Estimates, from a fitted model

Columns: ML-estimated room-temperature thermal conductivity [W/mK]; ML-estimated volume per atom [Å^3]; ML-estimated enthalpy of formation [eV/atom]; ML-estimated bulk modulus [GPa]
Fe4CeB12 15.0 8.6 -0.44 217
Ga2SiO5 6.5 11.0 -2.6 147
Cd2Yb 30.4 26 -0.35 48.3
Sr0.96Ba0.04F2 5.6 16.5 -4.2 69
BaEu2Ag2GeS6 0.74 24 -1.4 47.1
EuLiF4 3.55 12.2 -3.9 73
Na2Sb2Mo3WSe12 1.24 23 -0.61 44.9
BaF1.9H0.1 3.60 19.2 -4.0 56